Estimated by a model fitted to DFT

2H-WS2, Sr_W substitution paired with a Ti atom occupying a W site by estimated HSE06 → binding energy associated with Sr_W(0) + Ti_W(-1) → Sr_W–Ti_W(-1) 0.91 eV
silicon, substitutional Be on the Si site in the first coordination shell of K substituting for Si by estimated HSE06 → binding energy with the Fermi level at the valence band's top 2.75 eV